Surrogate-model predictions

WSi₂ (110)/CaZn₂As₂ (101̄1) was studied in ML-predicted r2SCAN+rVV10 (remark: this method failed a lab check: work of separation), where its work of separation equals 1.47 J/m².

Within ML-predicted r2SCAN+rVV10, orthorhombic SrZrO₃ (010)/CuCrO₂ (11̄02) is found to have a work of separation of 1.79 J/m².

Within ML-predicted r2SCAN+rVV10, P63/mmc MoS2(0001) on Fm-3m CdF2(111) is found to have a work of separation of 0.32 J/m².

La₂BiO₂ (101)/CsAgO (110) was studied in ML-predicted r2SCAN+rVV10 (remark: this method failed a lab check: work of separation), where its work of separation equals 0.8 J/m².

Within ML-predicted r2SCAN+rVV10, TaSi₂ (101̄1)/Ti₆Ge₅ (110) is found to have a work of separation of 3.34 J/m².

Within ML-predicted r2SCAN+rVV10, Cu₂CdSiSe₄ (110)/MnTe (101̄0) is found to have a work of separation of 0.3 J/m².

Fe₃Al (100)/MgAl₂C₂ (0001) was studied in ML-predicted r2SCAN+rVV10 (remark: this method failed a lab check: work of separation), where its work of separation equals 2.71 J/m².

PbSe (110)/rhombohedral LaAlO₃ (101̄4) was studied in ML-predicted r2SCAN+rVV10, where its work of separation equals 0.68 J/m².

ScPd₃ (110)/cubic C (110) was studied in ML-predicted r2SCAN+rVV10 (remark: this method failed a lab check: work of separation), where its work of separation equals 3.38 J/m².

Cmcm Y3Ge4(001) on Fm-3m KBr(110) was studied in ML-predicted r2SCAN+rVV10 (remark: this method failed a lab check: work of separation), where its work of separation equals 0.55 J/m².

Cu (111)/MoGe₂ (100) was studied in ML-predicted r2SCAN+rVV10, where its work of separation equals 2.92 J/m².

Within ML-predicted r2SCAN+rVV10, CuAu (101)/NdHg (110) is found to have a work of separation of 2.3 J/m².

Within ML-predicted r2SCAN+rVV10, ScPt₃ (110)/Cu₆Sn₅ (001) is found to have a work of separation of 3.39 J/m².

Within ML-predicted r2SCAN+rVV10, BaSnO₃ (100)/NdOCl (001) is found to have a work of separation of 0.62 J/m².

Cr₂AlC (0001)/CuAlS₂ (103) was studied in ML-predicted r2SCAN+rVV10 (remark: this method failed a lab check: work of separation), where its work of separation equals 2.83 J/m².

Fm-3m LaSb(100) on Pnnm PtO2(010) was studied in ML-predicted r2SCAN+rVV10 (remark: this method failed a lab check: work of separation), where its work of separation equals 3.78 J/m².